{"formula": "tetragonal YNbGe3", "sg": "I4mm, #107", "xc": "ML-r2SCAN meta-GGA", "formation energy per atom [eV/atom]": -0.47}
{"formula": "a-Al2O3–Sc2O3–SiO2 (70.8 mol% Al2O3, 17.9 mol% Sc2O3, 11.3 mol% SiO2)", "xc": "ML-r²SCAN+rVV10", "remark": "a learned potential made the glass", "E [GPa]": 143}
{"formula": "single-layer hafnium diselenide in contact with tantalum nitride (110)", "xc": "ML-r²SCAN+rVV10", "unrelaxed work of adhesion [J/m²]": 1.58}
{"formula": "monoclinic BaPtAs2Se8", "sg": "C2/m, #12", "xc": "ML-r2SCAN meta-GGA", "mh [mₑ]": 0.97}
{"formula": "monoclinic Ta2MnNb2SnO12", "sg": "C2/m, #12", "xc": "ML-r²SCAN+U", "predicted electronic band gap [eV]": 1.76}
{"formula": "cobalt(0001) bonded to TiO2-ended strontium titanate (001) (cubic perovskite type)", "xc": "ML-r²SCAN+rVV10 with HSE06 band edges", "electron injection barrier [eV]": 0.35}
{"formula": "a-Al2O3–SiO2–La2O3 (28.7 mol% Al2O3, 52.9 mol% SiO2, 18.4 mol% La2O3)", "xc": "ML-r2SCAN meta-GGA", "remark": "a learned potential made the glass", "predicted bandgap energy with band tails included [eV]": 4.35}
{"formula": "monoclinic KSbO2(112)", "sg": "C2/c, #15", "xc": "ML-r2SCAN meta-GGA", "VBM depth below vacuum [eV]": 4.32}